ML estimates for known or invented materials (not first-principles results).

- LiRhPbO4 in Imma: ML-r²SCAN electronic part of the relative permittivity at the r²SCAN level 5.76
- Tl3In3Pb6Se4S8 in C2221: ML-HSE06 optical dielectric constant 10.1
- Al(IO3)3 in P63: ML-r²SCAN electronic part of the relative permittivity at the r²SCAN level 3.66
- Sc<sub>3</sub>Fe<sub>5</sub>O<sub>12</sub> in Ia-3d, cubic: ML-HSE06, on the structure from r²SCANh electronic contribution to the relative permittivity at the HSE06 level 5.01